Estimates for ideal, clean interfaces

- cubic YbIn(111) grown on cubic TbHg(110): ML-predicted r2SCAN+rVV10 work of separation 1.85 J/m²
- orthorhombic SrSn(001) grown on orthorhombic Cu3Al(021): ML-predicted r2SCAN+rVV10 work of separation 1.58 J/m²